Output of a DFT surrogate for materials that may not exist (not calculations):

compound & method & remark & formation energy [eV atom⁻¹] \\
\hline
a-Ga9Te91 & ML-r2SCAN+rVV10 & a learned potential made the glass & 0.04 \\